Q: What does ML-r2SCAN and r2SCAN+rVV10 give for LiSF (P3m1)?
A: The birefringence is 0.574.

Task: estimate the ML-r2SCAN+rVV10 shifted to the HSE06 gap result for CsNa2PuI6 (Fmmm).
Answer: refractive index at 589 nm 1.85

Q: What does ML-r²SCAN give for PdPt7Zn2Sb2 (I4/mmm)?
A: The resistivity times mean free path is 13.2 ×10⁻¹⁶ Ω m².

Q: What does ML-r2SCAN+rVV10 shifted to the HSE06 gap give for SrAgScPo3 (P21/m)?
A: The predicted onset above band gap is 0.407 eV.